ML estimates for possibly hypothetical materials (not calculations)

P3221 SiO2(01-11) on Pmc21 AlInN2(010) [wurtzite (10-10)]; ML-r2SCAN+rVV10 with HSE06 band edges; VBM of the film relative to the substrate -2.47 eV